Estimates only: a machine-learned model predicted what each named method would give, and no value below is a calculation or measurement. Some random noise has been added.

Using surrogate HSE06, we find that the pairwise binding energy for a defect pair in SiGe, ordered as zinc blende (the real alloy is random) with substitutional H on the Ge site next to the Sr-on-Ge substitution (remark: all defects neutral) is 2.6 eV.
The table lists the surrogate HSE06 association energy (energy released on pairing, with all species neutral) for Re substituting for Si adjacent to the C interstitial in silicon as 2.23 eV.
The surrogate HSE06 result for the complex binding energy (sum of the two neutral formation energies minus that of the neutral pair) of the nearest-neighbour configuration of the Fe-on-Si substitution and the V_Ge defect in SiGe, ordered as zinc blende (the real alloy is random) is about 2.0 eV.
This section concerns the vacancy-dopant cluster Mg3GaV in silicon, whose full dissociation energy (cost of separating the cluster into a vacancy and individual dopants, all neutral) in surrogate HSE06 is about 5.9 eV.
Method: surrogate HSE06; property: interstitial trapping energy (energy before capture minus energy after, neutral charge states throughout); structure: the defect in Ge made by adding interstitial Ti to a monovacancy with four Ga substituted in its first shell; value: 2.04 eV.
In the surrogate HSE06 description of one Na atom in an interstitial position added to a vacant site bordered by one Si in substitutional positions in germanium (remark: all defects neutral), the stepwise interstitial binding energy is 1.6 eV.
Going by surrogate HSE06, the total binding energy (energy released on assembling the neutral cluster from isolated neutral defects) for a vacancy with one C and three Be on neighbouring lattice sites in Si should be 4.9 eV.
The surrogate HSE06 data give the neutral-pair binding energy for Co at a site normally held by Si with the Sc interstitial as its nearest neighbour in Si as 2.3 eV.
What does surrogate HSE06 give for the binding energy (neutral pair relative to its separate neutral parts, positive if bound) of a defect pair in Ge (Fd-3m) with a single N atom replacing Ge next to the Cr-on-Ge substitution? 1.81 eV.
System: Zn substituting for Ge adjacent to the Ca-on-Ge substitution in SiGe (F-43m); functional: surrogate HSE06; pair binding energy (neutral charge states, negative if unbound): about 0.9 eV.
In the surrogate HSE06 description of La at a site normally held by Ge and Te on the Ge sublattice in adjacent positions in the germanium lattice, the binding energy (cost of moving the two defects far apart, all species neutral) is 2.0 eV.
Surrogate HSE06 | a complex of the Al_Si substitutional defect and an interstitial Ru atom at nearest-neighbour separation in SiGe | neutral binding energy (referenced to the two isolated neutral defects, positive if pairing is favoured) | 1.55 eV
Within the surrogate HSE06 approximation, the binding energy for the nearest-neighbour pair of Zr occupying one Si site and a vacant Ge site in SiGe, ordered as zinc blende (the real alloy is random) (remark: all defects neutral) takes the value 3.1 eV.
Surrogate HSE06 puts the pair stabilization energy (energy saved by combining two neutral defects into a neutral complex) for Ta at an interstitial site and an extra Sc atom between lattice sites on neighbouring sites in Si (Fd-3m) at about 1.70 eV.
System: a single Na interstitial with substitutional Nb on the Si site as its nearest neighbour in SiGe; functional: surrogate HSE06; pair stabilization energy (energy saved by combining two neutral defects into a neutral complex): 1.2 eV.
Our surrogate HSE06 estimate of the cluster binding energy (isolated neutral vacancy and dopants minus the neutral cluster) for the dopant-decorated vacancy As3SeV in Ge is about 7.0 eV.
Here the pair stabilization energy (energy saved by combining two neutral defects into a neutral complex) for the W_i defect and one P atom in place of a host Ge atom side by side in Ge (Fd-3m) is given by surrogate HSE06 as 0.21 eV.
For the pairwise binding energy for a substitutional La atom next to an extra B atom between lattice sites in silicon (remark: all defects neutral), the surrogate HSE06 value is about 3.18 eV.
